These calculated values have been blurred a little, so none is exact.

The approximate HSE functional places the binding energy for neutral pair from neutral constituents (energy cost of separating the pair) for the Al–Nb complex (Al_{Ti}–Nb_{Ti}) in rutile TiO₂ (remark: sensitive to the host's soft mode) at about 3.37 eV.
What does approximate HSE give for the binding energy for neutral pair from neutral constituents (energy cost of separating the pair) of the Al–Mg complex (Al_{Si}–Mg_{Si}) in 4H-SiC? 0.7 eV.
The binding energy for neutral pair from neutral constituents (energy cost of separating the pair) for Be on Ga's site next to Li on Ga's site in wurtzite GaN (P63mc) (remark: the host may rearrange around Be_Ga–Li_Ga(0)), according to approximate HSE, is 0.9 eV.
Based on approximate HSE, the binding energy for neutral pair from neutral constituents (energy cost of separating the pair) for Al on Hf's site next to Sr on Hf's site in monoclinic HfO2 (P21/c) (remark: the host may rearrange around Al_Hf–Sr_Hf(0); the host may rearrange around Sr_Hf(0)) is estimated at 1.51 eV.
The approximate HSE data give the binding energy for neutral pair from neutral constituents (energy cost of separating the pair) for the As–P complex (As_{Te}–P_{Te}) in sphalerite-type CdTe as 0.5 eV.
Here the binding energy for neutral pair from neutral constituents (energy cost of separating the pair) for the B–Cu complex (B_{Ga}–Cu_{Ga}) in ZB GaAs is given by approximate HSE as about 0.7 eV.
The approximate HSE number for the binding energy for neutral pair from neutral constituents (energy cost of separating the pair) of the Mg–Mg complex (Mg_{C}–Mg_{C}) in diamond (C) is 2.22 eV.
Evaluating the binding energy for neutral pair from neutral constituents (energy cost of separating the pair) for the Ga–H complex (Ga_{In}–Hᵢ) in bixbyite In₂O₃ with approximate HSE gives about 0.00 eV.
Using approximate HSE, we find that the binding energy for neutral pair from neutral constituents (energy cost of separating the pair) for the N–N complex (N_{C}–Nᵢ) in 4H-SiC (remark: N_i can rearrange into a lower defect) is 3.02 eV.
For the Ca–Mg complex (Ca_{Ga}–Mg_{Ga}) in alpha-GaN, the approximate HSE binding energy for neutral pair from neutral constituents (energy cost of separating the pair) is 0.65 eV.
For the Te–vacancy complex (Te_{As}–V_{Ga}) in zincblende GaAs (F4̄3m) (remark: v_Ga can rearrange into a lower defect), approximate HSE gives the binding energy for neutral pair from neutral constituents (energy cost of separating the pair) as about 2.21 eV.
At the approximate HSE level, the binding energy for neutral pair from neutral constituents (energy cost of separating the pair) for the As–P complex (As_{Si}–P_{Si}) in zincblende SiGe (an ordered alloy) (remark: As_Si–P_Si(+1) can rearrange into a lower defect; As_Si–P_Si can rearrange into a lower defect; P_Si(+1) can rearrange into a lower defect) is -0.15 eV.
Within approximate HSE, the binding energy for neutral pair from neutral constituents (energy cost of separating the pair) for the Li–H complex (Li_{Mg}–Hᵢ) in B1 MgO comes to 6.09 eV.
The approximate HSE value of the binding energy for neutral pair from neutral constituents (energy cost of separating the pair) for the Hf–H complex (Hf_{Al}–Hᵢ) in w-AlN is 3.88 eV.
Evaluating the binding energy for neutral pair from neutral constituents (energy cost of separating the pair) for the Al–F complex (Al_{Hf}–F_{O}) in HfO₂ (Pca2₁) with approximate HSE gives 5.37 eV.
